glassy Zr0.5Hf0.4Ta0.1O2.05 by ML-r²SCAN+rVV10 (remark: a learned potential made the glass) => Young's modulus of elasticity 139 GPa
TaS2/GaAs (001) by ML-r2SCAN meta-GGA => interfacial energy 0.4 J/m^2
C14H20AlN (space group P21/m, #11) by ML-r²SCAN+rVV10 => formation enthalpy -0.1 eV atom⁻¹
film of cubic TiN (100) on cubic NiMnSb (110), fit 4 by ML-r²SCAN+rVV10 (remark: this method failed a lab check) => W_sep 1.5 J/m^2
C8H14N6S2Zn (space group P-1, #2), (010) slab by ML-r²SCAN+rVV10 => ionization potential (IP) 5.7 eV
NaAc2Cu2W3O14 (space group C2221, #20) by ML-r²SCAN+U => hole effective mass mp* 7 mₑ
a-HfO2–Mg3In interface by ML-r2SCAN meta-GGA (remark: a learned potential made the glass; this method failed a lab check) => effective work function 3.3 eV
MgNi15Ge4 (space group P4/mmm) by ML-r2SCAN meta-GGA => shear modulus μ 96 GPa
interface of Si1−xGex (x = 0.84375) with In0.375Al0.5Ga0.125As, coherently strained to (110)-oriented Si0.25Ge0.75 by ML-HSE06 with spin–orbit coupling (remark: this method failed a lab check) => CBO (In0.375Al0.5Ga0.125As relative to Si0.15625Ge0.84375) 0.0 eV
In2SnAs14Pb7O54 (space group P-1, #2), holmium-on-lead substitution, growth conditions giving the lowest defect formation energy by ML-r²SCAN with HSE06 band edges (remark: further charges may be stable) => defect formation energy at mid-gap 1.4 eV
Cu2SeO4 (space group C2/c, #15) by ML-r2SCAN meta-GGA => static dielectric constant 9
Sn2Cl3F2 (space group Cm, #8) by ML-HSE06 hybrid DFT => predicted bandgap energy 3.2 eV